At the ML-r²SCAN level, Rb2HgGeO4 [#82] shows a static dielectric constant κ of 10.2.

According to ML-r²SCAN, CuAsSiS4 [#82] has a static dielectric constant κ of 10.7.

At the ML-r²SCAN level, CaSi2Ag2TeS4 [P1] shows a static dielectric constant κ of 12.4.

At the ML-r²SCAN level, Fr2PdPo2 [#44] shows a static dielectric constant κ of 11.3.

According to ML-r2SCAN+U and HSE06, the barium titanium oxide BaTi6O12 [#87] has a static dielectric constant κ of 47.1.

According to ML-r²SCAN, BaSc2Si6O16 [#1] has a static dielectric constant κ of 8.2.

According to ML-r2SCAN and r2SCAN+rVV10, Na3NbSe3S [R3m] has a static dielectric constant κ of 6.15.

At the ML-r2SCANh level, Nb2As4O11 [#2] shows a static dielectric constant κ of 16.1.